Predictions of a model fitted to DFT for real and hypothetical materials (not simulated directly).

formula & theory & remark & valence band offset (film relative to the substrate) [eV] \\
\hline
Pnma LaYO3(001) on Fdd2 Sr3P4(100), fit 2 & ML-r2SCAN+rVV10 with HSE06 band edges & - & -2.67 \\
Ga$_{2}$Se$_{3}$(010)/ZnGeP$_{2}$(110) & ML-r2SCAN+rVV10 with HSE06 band edges & - & -0.55 \\
Fm-3m Li2S(111) on Cmc21 Bi2SiO5(110) & ML-r2SCAN+rVV10 with HSE06 band edges & - & 1.03 \\
Bi$_{4}$O$_{7}$(010)/Ge(111) & ML-r2SCAN+rVV10 with HSE06 band edges & - & -1.31 \\
PbF$_{2}$(110)/GaAs(100) & ML-r2SCAN+rVV10 with HSE06 band edges & - & -3.46 \\
Cc BiScO3(010) on Fm-3m BaTe(100) & ML-r2SCAN+rVV10 with HSE06 band edges & - & -1.95 \\
InAs(110)/tetragonal ZrO$_{2}$(100) & ML-r2SCAN+rVV10 with HSE06 band edges & - & 3.28 \\
HfS$_{2}$(0001)/KCl(100), coincidence cell 3 & ML-r2SCAN+rVV10 with HSE06 band edges & - & 0.47 \\
hexagonal CdSe(0001)A/GeS(100) & ML-r2SCAN+rVV10 with HSE06 band edges & - & -0.45 \\
Fm-3m SrSe(100) on I-42m Cu2CdSiTe4(001) & ML-r2SCAN+rVV10 with HSE06 band edges & - & -1.01 \\
C2/c YNbO4(010) on I4/mmm La2O2Te(103) & ML-r2SCAN+rVV10 with HSE06 band edges & - & -3.66 \\
Fm-3m CaSe(100) on I4/mmm Ba2ZrO4(001) & ML-r2SCAN+rVV10 with HSE06 band edges & - & 1.79 \\
Ga$_{2}$AsP(001) [zincblende (100)]/RbAlF$_{4}$(001) & ML-r2SCAN+rVV10 with HSE06 band edges & - & 4.22 \\
R-3m RbHoS2(11-20) on P3121 BaZnO2(10-12), fit 2 & ML-r2SCAN+rVV10 with HSE06 band edges & 4f levels left out & 0.87 \\
R3m MoS2(0001) on Fm-3m CaF2(110) & ML-r2SCAN+rVV10 with HSE06 band edges & - & 3.25 \\
Fm-3m MgO(100) on I-42d CdSnP2(100) & ML-r2SCAN+rVV10 with HSE06 band edges & - & -1.49 \\
In$_{6}$WO$_{12}$(0001)/hexagonal MoTe$_{2}$(0001) & ML-r2SCAN+rVV10 with HSE06 band edges & - & -2.46 \\
cubic ZnS(110)/SrMg$_{2}$Sb$_{2}$(0001) & ML-r2SCAN+rVV10 with HSE06 band edges & - & -1.59 \\
BaCu$_{2}$Se$_{2}$(001)/monoclinic BiVO$_{4}$(11$\bar{1}$) & ML-r2SCAN+rVV10 with HSE06 band edges & - & 2.35 \\
BiOBr(001)/BaCu$_{2}$O$_{2}$(001) & ML-r2SCAN+rVV10 with HSE06 band edges & - & -2.62 \\
P63/mmc MoSe2(0001) on P-3m1 La2O2S(0001) & ML-r2SCAN+rVV10 with HSE06 band edges & - & 0.41 \\
GaP(110)/FeSe$_{2}$(010) & ML-r2SCAN+rVV10 with HSE06 band edges & - & -0.18 \\
CaCN$_{2}$(01$\bar{1}$2)/ScCl$_{3}$(0001) & ML-r2SCAN+rVV10 with HSE06 band edges & - & 3.48 \\
GaS(0001)/SrAgP(0001) & ML-r2SCAN+rVV10 with HSE06 band edges & - & -2.22 \\